# A fitted model's guesses for real and hypothetical materials

When a-(Sn0.52Hf0.28Si0.2)O2 is calculated with ML-DFT-r2SCAN (remark: a learned potential made the glass), the static dielectric constant ε0 is 13. When amorphous Pb37Te37Bi26 oxide is calculated with ML-DFT-r2SCAN (remark: a learned potential made the glass), the static dielectric constant ε0 is 22. We ran ML-DFT-r2SCAN on amorphous Al68Hf32 oxide (remark: a learned potential made the glass) and found that its static dielectric constant ε0 is 12. When amorphous tellurium silicon aluminum oxide (Te0.49Si0.31Al0.2O1.9) is calculated with ML-DFT-r2SCAN (remark: a learned potential made the glass), the static dielectric constant ε0 is 10. When a-Zn-Zr-O (cation ratio Zn:Zr = 92:8) is calculated with ML-DFT-r2SCAN (remark: a learned potential made the glass), the static dielectric constant ε0 is 14. We ran ML-DFT-r2SCAN on a-(Te0.57Ti0.43)O2 (remark: a learned potential made the glass) and found that its static dielectric constant ε0 is 24. When a-Ge-B-O (cation ratio Ge:B = 83:17) is calculated with ML-DFT-r2SCAN (remark: a learned potential made the glass), the static dielectric constant ε0 is 5.3. When a-La-Si-O (cation ratio La:Si = 77:23) is calculated with ML-DFT-r2SCAN (remark: a learned potential made the glass), the static dielectric constant ε0 is 21. We ran ML-DFT-r2SCAN on amorphous zinc aluminum magnesium oxide (Zn0.52Al0.37Mg0.11O1.185) (remark: a learned potential made the glass) and found that its static dielectric constant ε0 is 10. When amorphous aluminum silicon phosphorus oxide (Al0.43Si0.38P0.19O1.88) is calculated with ML-DFT-r2SCAN (remark: a learned potential made the glass), the static dielectric constant ε0 is 4.9. We ran ML-DFT-r2SCAN on amorphous indium niobium oxide (In0.66Nb0.34O1.84) (remark: a learned potential made the glass) and found that its static dielectric constant ε0 is 19. We ran ML-DFT-r2SCAN on a-Sn-S (45 at.% S, balance Sn) (remark: a learned potential made the glass) and found that its static dielectric constant ε0 is 28. When amorphous lutetium zirconium oxide (Lu0.73Zr0.27O1.635) is calculated with ML-DFT-r2SCAN (remark: a learned potential made the glass), the static dielectric constant ε0 is 18. When a-W-Si-O (cation ratio W:Si = 89:11) is calculated with ML-DFT-r2SCAN (remark: a learned potential made the glass), the static dielectric constant ε0 is 11. We ran ML-DFT-r2SCAN on amorphous Si89Mg11 oxynitride with 22% N (remark: a learned potential made the glass) and found that its static dielectric constant ε0 is 5.4. We ran ML-DFT-r2SCAN on amorphous As28Ge12S60 (remark: a learned potential made the glass) and found that its static dielectric constant ε0 is 8. When amorphous silicon boron oxide (Si0.74B0.26O1.87) is calculated with ML-DFT-r2SCAN (remark: a learned potential made the glass), the static dielectric constant ε0 is 3.6. When amorphous silicon strontium boron oxide (Si0.51Sr0.26B0.23O1.625) is calculated with ML-DFT-r2SCAN (remark: a learned potential made the glass), the static dielectric constant ε0 is 6.5. We ran ML-DFT-r2SCAN on a-Sc-Te-Si (36 at.% Te and 26 at.% Si, balance Sc) (remark: a learned potential made the glass) and found that its static dielectric constant ε0 is 19. We ran ML-DFT-r2SCAN on amorphous As15Lu36Se49 (remark: a learned potential made the glass) and found that its static dielectric constant ε0 is 17. We ran ML-DFT-r2SCAN on a-ITZO (Sn:Zn:In = 43:31:26) (remark: a learned potential made the glass) and found that its static dielectric constant ε0 is 15. We ran ML-DFT-r2SCAN on amorphous zinc indium magnesium tin oxide (Zn0.37In0.29Mg0.18Sn0.16O1.305) (remark: a learned potential made the glass) and found that its static dielectric constant ε0 is 14. We ran ML-DFT-r2SCAN on amorphous gallium zinc silicon oxide (Ga0.57Zn0.37Si0.06O1.345) (remark: a learned potential made the glass) and found that its static dielectric constant ε0 is 11. We ran ML-DFT-r2SCAN on amorphous lanthanum silicon oxide (La0.63Si0.37O1.685) (remark: a learned potential made the glass) and found that its static dielectric constant ε0 is 17. When amorphous Si70Mg30 oxynitride with 22% N is calculated with ML-DFT-r2SCAN (remark: a learned potential made the glass), the static dielectric constant ε0 is 6.8. We ran ML-DFT-r2SCAN on a-Zr-Hf-Ba-O (cation ratio Zr:Hf:Ba = 78:17:5) (remark: a learned potential made the glass) and found that its static dielectric constant ε0 is 22. We ran ML-DFT-r2SCAN on amorphous aluminum indium tin oxide (Al0.36In0.35Sn0.29O1.645) (remark: a learned potential made the glass) and found that its static dielectric constant ε0 is 13. We ran ML-DFT-r2SCAN on a-Se-Si-In (32 at.% Si and 17 at.% In, balance Se) (remark: a learned potential made the glass) and found that its static dielectric constant ε0 is 13. When amorphous Al56Hf38Sr6 oxide is calculated with ML-DFT-r2SCAN (remark: a learned potential made the glass), the static dielectric constant ε0 is 13. We ran ML-DFT-r2SCAN on a-SiN0.099 (mass density 2.456 g cm⁻³) (remark: a learned potential made the glass) and found that its static dielectric constant ε0 is 17. We ran ML-DFT-r2SCAN on a-Se-Ge-Sb (27 at.% Ge and 25 at.% Sb, balance Se) (remark: a learned potential made the glass) and found that its static dielectric constant ε0 is 23. When amorphous gallium indium zirconium oxide (Ga0.48In0.41Zr0.11O1.555) is calculated with ML-DFT-r2SCAN (remark: a learned potential made the glass), the static dielectric constant ε0 is 15.